Machine-learning estimates, not calculations

* C2/m Ni3Sn4(20-1)/P63/mcm Sc5Si3(0001) interface: estimated r2SCAN+rVV10 interfacial work of separation 2.88 J/m2
* P-6m2 MoC(10-10)/F-43m GaSb(100) interface: estimated r2SCAN+rVV10 (remark: this method failed a lab check: work of separation) interfacial work of separation 1.77 J/m2
* Pm-3m TmIn3(110)/Pnma CaSnO3(001) interface: estimated r2SCAN+rVV10 (remark: this method failed a lab check: work of separation) interfacial work of separation 2.04 J/m2
* Au(111) on CaO(001) (rock salt structure): estimated r2SCAN+rVV10 (remark: this method failed a lab check: a work of adhesion's change between two substrates) interfacial work of separation 0.83 J/m2
* Fd-3m LuIr2(110)/Im-3m Ta(110) interface: estimated r2SCAN+rVV10 interfacial work of separation 5.28 J/m2
* Pm-3m TbMg(110)/Fm-3m ScS(100) interface: estimated r2SCAN+rVV10 interfacial work of separation 1.5 J/m2
* Fe(110)/YB2(10−11) stack: estimated r2SCAN+rVV10 (remark: this method has passed no lab check, and failed one on pairs that react) interfacial work of separation 3.83 J/m2
* R-3 Mo3Te4(10-11)/R-3m BaGeF6(01-12) interface: estimated r2SCAN+rVV10 (remark: this method failed a lab check: work of separation) interfacial work of separation 0.33 J/m2
* Cmcm HfTe5(010) on I4/m Ga2Te5(100): estimated r2SCAN+rVV10 (remark: this method failed a lab check: work of separation) interfacial work of separation 0.2 J/m2
* Pm-3m PrB6(111) on P-3m1 CaCd2As2(0001): estimated r2SCAN+rVV10 (remark: this method failed a lab check: work of separation) interfacial work of separation 0.78 J/m2
* F-43m ZnTe(110)/Fd-3m ZnRh2O4(110) interface: estimated r2SCAN+rVV10 interfacial work of separation 1.55 J/m2
* P4/mmm CoPt(101)/I41/amd WB(001) interface: estimated r2SCAN+rVV10 interfacial work of separation 4.45 J/m2
* Ibam Ti6Ge5(110)/Fd-3m ZrMo2(111) interface: estimated r2SCAN+rVV10 interfacial work of separation 4.44 J/m2
* P4/mmm TaRu(110) on Pnma BaCO3(100): estimated r2SCAN+rVV10 (remark: this method failed a lab check: work of separation) interfacial work of separation 1.01 J/m2
* Fm-3m Co2FeAl(110)/R3m NiS(02-21) interface: estimated r2SCAN+rVV10 interfacial work of separation 2.73 J/m2
* Cmce Ga(001)/Pm-3m LaSn3(111) interface: estimated r2SCAN+rVV10 interfacial work of separation 1.28 J/m2